La3Sc5O12 [Ia-3d, #230], for T = 300 K | ML-r2SCAN | phonon thermal conductivity of the isotopically pure crystal 3.9 W m⁻¹ K⁻¹